# Surrogate-model predictions for possibly hypothetical materials

With ML-r2SCAN+rVV10, we obtain for Ni(111) on MoO₂(100) (remark: this method failed a lab check) an ideal work of separation (W_sep) of 1.95 J/m^2.
With ML-r2SCAN+rVV10, we obtain for Mg(0001) on Hf-terminated HfB₂(0001) (remark: this method failed a lab check) an ideal work of separation (W_sep) of 2.65 J/m^2.
With ML-r2SCAN+rVV10, we obtain for Fe(110) on W2C(111) (ζ-Fe2N structure) (remark: this method failed a lab check) an ideal work of separation (W_sep) of 4.03 J/m^2.
Calculations on Cr(110) on MoB(110) (α-MoB structure) with ML-r2SCAN+rVV10 (remark: this method failed a lab check) yield an ideal work of separation (W_sep) of 4.25 J/m^2.
Calculations on Ta(110) on CaCO₃(101̄4) with ML-r2SCAN+rVV10 (remark: this method failed a lab check) yield an ideal work of separation (W_sep) of 0.95 J/m^2.
With ML-r2SCAN+rVV10, we obtain for Au(111) on B-ended AlB2(10−14) (aluminium diboride structure) (remark: this method failed a lab check) an ideal work of separation (W_sep) of 2.41 J/m^2.
Calculations on Sr(111) on Ti-terminated Ti₂SnC(0001) with ML-r2SCAN+rVV10 (remark: this method failed a lab check) yield an ideal work of separation (W_sep) of 1.97 J/m^2.
With ML-r2SCAN+rVV10, we obtain for Au(111) on Al-terminated Ti₂AlN(0001) (remark: this method failed a lab check) an ideal work of separation (W_sep) of 3.09 J/m^2.
Calculations on Hf(0001) on α-cristobalite-type SiO₂(111) with ML-r2SCAN+rVV10 (remark: this method failed a lab check) yield an ideal work of separation (W_sep) of 1.91 J/m^2.
With ML-r2SCAN+rVV10, we obtain for Ta(110) on Si3N4(10−10) (α-silicon nitride structure) (remark: this method failed a lab check) an ideal work of separation (W_sep) of 3.61 J/m^2.
With ML-r2SCAN+rVV10, we obtain for Bi(0001) on BaF₂(111) (remark: this method failed a lab check) an ideal work of separation (W_sep) of 0.21 J/m^2.
Calculations on In(101) on MgCO3(10−14) (calcite structure) with ML-r2SCAN+rVV10 (remark: this method failed a lab check) yield an ideal work of separation (W_sep) of 0.32 J/m^2.
Calculations on Sn(100) on ZrSiO4(101) (zircon structure) with ML-r2SCAN+rVV10 (remark: this method failed a lab check) yield an ideal work of separation (W_sep) of 0.75 J/m^2.
Calculations on Ag(001) on PbF₂(111) with ML-r2SCAN+rVV10 (remark: this method failed a lab check) yield an ideal work of separation (W_sep) of 0.57 J/m^2.
With ML-r2SCAN+rVV10, we obtain for Mo(110) on N-terminated ε-TaN-type TaN(112̄1) (remark: this method failed a lab check) an ideal work of separation (W_sep) of 3.92 J/m^2.
Calculations on Ga(010) on PtCoO₂(011̄2) with ML-r2SCAN+rVV10 (remark: this method failed a lab check) yield an ideal work of separation (W_sep) of 2.12 J/m^2.
Calculations on Ba(110) on La₂SiO₅(100) with ML-r2SCAN+rVV10 (remark: this method failed a lab check) yield an ideal work of separation (W_sep) of 0.92 J/m^2.
With ML-r2SCAN+rVV10, we obtain for Sn(100) on C-terminated Ti₃AlC(111) (remark: this method failed a lab check) an ideal work of separation (W_sep) of 2.23 J/m^2.
Calculations on Ru(0001) on BAs(110) with ML-r2SCAN+rVV10 (remark: this method failed a lab check) yield an ideal work of separation (W_sep) of 3.04 J/m^2.
Calculations on Al(111) on NbN(001) with ML-r2SCAN+rVV10 (remark: this method failed a lab check) yield an ideal work of separation (W_sep) of 1.67 J/m^2.
With ML-r2SCAN+rVV10, we obtain for TiAl(101) on HfO2(210) (polar orthorhombic hafnia structure) (remark: this method failed a lab check) an ideal work of separation (W_sep) of 1.67 J/m^2.
With ML-r2SCAN+rVV10, we obtain for CoAl(110) on CaSnO₃(001) (remark: this method failed a lab check) an ideal work of separation (W_sep) of 2.31 J/m^2.
Calculations on Cu₃Au(111) on MoSi₂(101) with ML-r2SCAN+rVV10 (remark: this method failed a lab check) yield an ideal work of separation (W_sep) of 3.10 J/m^2.
With ML-r2SCAN+rVV10, we obtain for Cu(001) on TiAl-terminated Ti₃AlC(111) (remark: this method failed a lab check) an ideal work of separation (W_sep) of 4.09 J/m^2.